Surrogate-model predictions

zinc-blende SiGe [F-43m], Be on Si's site next to interstitial vanadium (V, which isn't a vacancy), an ordered alloy by estimated HSE06 (remark: shallow levels aren't counted) → ε(+/0) − E_v 0.03 eV
polar orthorhombic HfO2, Ag on Hf's site next to Mg on Hf's site by estimated HSE06 (remark: shallow levels aren't counted) → E(-2/-3) − E_VBM 1.64 eV
zinc-blende InP, nearest-neighbour pair of a single P vacancy and the K interstitial by estimated HSE06 (remark: shallow levels aren't counted) → thermodynamic +2/0 level above the valence band 0.79 eV
bulk 2H-MoS2, Nb_Mo substitutional defect paired with an empty S lattice site at nearest-neighbour distance by ML-HSE06 (remark: shallow levels aren't counted) → ε(-1/-2) above the valence band maximum 1.34 eV
monoclinic ZrO2 [P21/c], one C atom in place of a host Zr atom and the Mn interstitial on neighbouring sites by surrogate HSE06 (remark: shallow levels aren't counted) → thermodynamic -4/-5 level above the valence band 5.19 eV
zinc-blende AlAs, Re on Al's site next to Ti on Al's site by ML-predicted HSE06 (remark: shallow levels aren't counted) → ε(0/-1) above the valence band maximum 1.79 eV
α-Al2O3, nearest-neighbour configuration of one Zr atom in place of a host Al atom and one Mn atom in place of a host Al atom by ML-estimated HSE06 (remark: shallow levels aren't counted) → transition level above valence band (-2/-3) 8 eV
cubic Sc2O3 [Ia-3], Mo occupying one Sc site adjacent to a vacancy on the Sc sublattice by ML-predicted HSE06 (remark: shallow levels aren't counted) → -2/-3 level relative to the VBM 5.09 eV
silicon, complex of a single Si interstitial and substitutional C on the Si site at nearest-neighbour separation by ML-estimated HSE06 (remark: shallow levels aren't counted) → ε(0/-1) referenced to the valence band edge 1.02 eV
ZB GaAs, oxygen in place of one arsenic atom next to a chromium interstitial by ML-estimated HSE06 (remark: shallow levels aren't counted) → transition level above valence band (+1/0) 0.72 eV
wurtzite GaN [P63mc], one As atom in place of a host N atom in the first coordination shell of Ag occupying one Ga site by ML-HSE06 (remark: shallow levels aren't counted) → +4/+3 charge-state transition energy above the VBM 0.05 eV
cubic BN, complex of beryllium on the boron site and lanthanum replacing a boron atom by ML-predicted HSE06 (remark: shallow levels aren't counted) → thermodynamic charge transition level (0/-1) from the valence band 1.86 eV
HfZrO4 [Pc], Cd_Hf-Mg_Zr pair, an ordered alloy by ML-estimated HSE06 (remark: shallow levels aren't counted) → transition level above valence band (+1/0) 0.61 eV
fluorite CeO2, complex of a C atom occupying a Ce site and an extra, interstitial C atom by surrogate HSE06 (remark: shallow levels aren't counted) → thermodynamic +4/+2 level above the valence band 1.86 eV
In0.5Ga0.5As, with In and Ga in alternate (001) planes (the real alloy is mostly random), Mo atom occupying an In site paired with Sb at a Ga site by ML-estimated HSE06 (remark: shallow levels aren't counted) → transition level above valence band (+2/+1) 0.5 eV
beta-Si3N4 [P63/m], Zr on Si's site next to interstitial O by ML-HSE06 (remark: shallow levels aren't counted) → 0/-2 charge-state transition energy above the VBM 2.33 eV